These calculated values have been blurred a little, so none is exact.

At the approximate DFT-r2SCAN level, the energy barrier for three-dimensional migration for vacancy-assisted diffusion of substitutional Re on Co sites in fluorite-type CoSi2 is about 2.6 eV.
Within approximate DFT-HSE06, the energy barrier for three-dimensional migration for vacancy-assisted diffusion of substitutional Ca on Zn sites in zinc-blende ZnS (q=-2) (remark: The r2SCAN search in 216 sites also met a path whose top is at only about 1.3 eV) comes to 1.62 eV.
For diffusion of interstitial vanadium in β-Ga2O3 (q=+3, unpaired electrons: 2) (remark: In r2SCAN a form with the displaced host atom further from the guest, or the host further rearranged, lies up to 0.2 eV below the lowest compact form), approximate DFT-HSE06 gives the migration energy along [0 0 1] as about 0.30 eV.
Entry for diffusion of interstitial B in 3C-SiC (q=+1) (remark: The lowest form's or the saddle's largest moves, in the smaller cell and then in HSE06, add up to over 0.8 Å, so HSE06's value is less sure): approximate DFT-r2SCAN energy barrier for three-dimensional migration = about 0.7 eV.
If you need the barrier to migration along the (0 0 1) plane for vacancy-assisted diffusion of substitutional Sc on Al sites in wurtzite AlN (q=-3), approximate DFT-HSE06 gives 2.4 eV.
For diffusion of interstitial Ta in tetragonal TiSrO3 (q=+5), approximate DFT-HSE06 gives the energy barrier for three-dimensional migration as about 4.03 eV.
Note on diffusion of interstitial Ge in tetragonal TiSrO3 (q=+4): energy barrier for three-dimensional migration with approximate DFT-r2SCAN is about 0.82 eV.
Applied to diffusion of interstitial F in wurtzite GaN (q=-1), approximate DFT-r2SCAN gives the migration energy along [0 0 1] as about 2.37 eV.
The table lists the approximate DFT-r2SCAN energy barrier for three-dimensional migration for diffusion of interstitial Sb in bixbyite Sc2O3 (q=+5) (remark: r2SCAN's barrier changed by +0.54 eV from the smaller supercell to the larger, so it may not be converged in the cell's size) as about 3.15 eV.
Within the approximate DFT-r2SCAN approximation, the energy barrier for three-dimensional migration for diffusion of interstitial F in tetragonal TiSrO3 (q=+1) (remark: r2SCAN's barrier changed by +0.56 eV from the smaller supercell to the larger, so it may not be converged in the cell's size; At the highest saddle the closed shell isn't the lowest electronic state) takes the value about 2.8 eV.
The barrier to migration along the (0 0 1) plane obtained with approximate DFT-r2SCAN for N migration by the vacancy mechanism in SiC (P63mc, 4H, on Si's site, paired with a vacancy of Si, charge -2, unpaired electrons: 1) is 6.5 eV.
Approximate DFT-HSE06 predicts the migration energy along [1 -1 0] for diffusion of interstitial Mo in rutile TiO2 (q=+6) (remark: r2SCAN's barrier changed by +0.97 eV from the smaller supercell to the larger, so it may not be converged in the cell's size) to be about 1.2 eV.
Applied to diffusion of interstitial Cr in wurtzite ZnO (q=+3, unpaired electrons: 3), approximate DFT-r2SCAN gives the barrier to migration along the (0 0 1) plane as 1.39 eV.
With exchange and correlation described by approximate DFT-r2SCAN, the energy barrier for three-dimensional migration for diffusion of interstitial Li in anatase TiO2 (q=+1) is about 0.33 eV.
The approximate DFT-r2SCAN result for the energy barrier for three-dimensional migration of vacancy-assisted diffusion of substitutional Al on Sc sites in bixbyite Sc2O3 (q=-3) is 2.0 eV.
Result for diffusion of interstitial Mn in zinc-blende InP (q=+2, unpaired electrons: 5), approximate DFT-HSE06 level, energy barrier for three-dimensional migration: about 0.87 eV.
The approximate DFT-HSE06 functional places the barrier to migration along the (0 0 1) plane for diffusion of interstitial Cr in bulk 2H-WSe2 (q=+1, unpaired electrons: 5) at 0.24 eV.
Next is As migration by the interstitial mechanism in Si2N2O (Cmc21, orthorhombic, charge +1) (remark: At the highest saddle the closed shell isn't the lowest electronic state; If the spin changes on the way, to 2 unpaired electrons, the barrier in r2SCAN could be as low as 0.53 eV; If the spin changes on the way, to 2 unpaired electrons, the barrier in HSE06 could be as low as 0.58 eV), where approximate DFT-r2SCAN puts the migration energy along [0 0 1] at about 1.0 eV.
